## C$_{7}$H$_{3}$NO$_{4}$Pb [I$\bar{4}$m2, tetragonal], temperature: 300
ML-DFT-r2SCAN results
average lattice thermal conductivity κ$_{L}$ at 300 K without isotope scattering (Boltzmann transport equation, r2SCAN): 1.24 W m-1 K-1

## Ag$_{2}$HgSeSiTe$_{3}$ [P1, triclinic], temperature: 300
ML-r²SCAN+rVV10 results
average lattice thermal conductivity κ$_{L}$ at 300 K without isotope scattering (Boltzmann transport equation, r2SCAN): 0.33 W m-1 K-1

## RbAl7O2N6 [Pnma]
ML-DFT-r2SCAN results
average lattice thermal conductivity κ$_{L}$ at 300 K without isotope scattering (Boltzmann transport equation, r2SCAN): 16.4 W m-1 K-1

## FLa$_{2}$NSe [C2/m, monoclinic], at 300 K
ML-DFT-r2SCAN results
monoisotopic lattice thermal conductivity: 3.21 W m-1 K-1

## BeP$_{2}$Si [I$\bar{4}$2d, tetragonal], at 300 K
ML-DFT-r2SCAN results
monoisotopic lattice thermal conductivity: 134 W m-1 K-1

## Ca$_{2}$P$_{2}$Sr [P$\bar{3}$m1, trigonal], at 300 K
ML-r²SCAN+rVV10 results
monoisotopic lattice thermal conductivity: 4.2 W m-1 K-1

## GeSe$_{3}$Sn$_{2}$ [Cmc2$_{1}$, orthorhombic], temperature: 300
ML-r²SCAN+rVV10 results
average lattice thermal conductivity κ$_{L}$ at 300 K without isotope scattering (Boltzmann transport equation, r2SCAN): 1.31 W m-1 K-1

## AsSbSc [P2$_{1}$/c, monoclinic]
ML-DFT-r2SCAN results
average lattice thermal conductivity κ$_{L}$ at 300 K without isotope scattering (Boltzmann transport equation, r2SCAN): 5.0 W m-1 K-1